Estimated by a model fitted to DFT

zircon-type HfSiO4, tin in place of one silicon atom next to a manganese interstitial by ML-HSE06 (remark: shallow levels aren't counted) → ε(+1/0) referenced to the valence band edge 4.25 eV
α-Al2O3, Ge on Al's site next to interstitial F by estimated HSE06 (remark: shallow levels aren't counted) → +2/+1 ionization level above the VBM 0.28 eV
monoclinic HfO2 (P21/c), nearest-neighbor pair of substitutional Nb on the Hf sublattice and Mn substituting for Hf by estimated HSE06 (remark: shallow levels aren't counted) → thermodynamic +1/0 level above the valence band 1.61 eV
wurtzite AlN, N vacancy adjacent to N occupying one Al site by estimated HSE06 (remark: shallow levels aren't counted) → transition level for +3/+2 relative to the VBM 0.52 eV
monoclinic ZrO2, Hf on Zr's site next to interstitial Co by surrogate HSE06 (remark: shallow levels aren't counted) → ε(0/-1) referenced to the valence band edge 4.81 eV
4H-SiC (P63mc), Al_C-P_Si pair by surrogate HSE06 (remark: shallow levels aren't counted) → thermodynamic +2/+1 level above the valence band 0.29 eV
α-quartz SiO2, one N atom in place of a host O atom paired with Li on the Si sublattice at nearest-neighbour distance by surrogate HSE06 (remark: shallow levels aren't counted) → transition level above valence band (-1/-2) 4.74 eV
2H-MoS2, C_Mo-In_Mo pair by surrogate HSE06 (remark: shallow levels aren't counted) → -2/-3 level relative to the VBM 1.04 eV
β-Ga2O3 (C2/m), F_i interstitial beside P on the O site by surrogate HSE06 (remark: shallow levels aren't counted) → +2/0 level, VBM-referenced 2.18 eV
rock-salt MgO, single Mg vacancy in the first coordination shell of the V_Mg defect by ML-predicted HSE06 (remark: shallow levels aren't counted) → thermodynamic -2/-3 level above the valence band 2.05 eV
HfZrO4 (Pc), C substituting for O directly beside the B_Zr substitutional defect, an ordered alloy by ML-HSE06 (remark: shallow levels aren't counted) → thermodynamic +3/+1 level above the valence band 3.35 eV
zinc-blende InP (F-43m), Ga at a P site next to an extra, interstitial F atom by ML-HSE06 (remark: shallow levels aren't counted) → energy of the -1/-2 transition above the valence band top 1.3 eV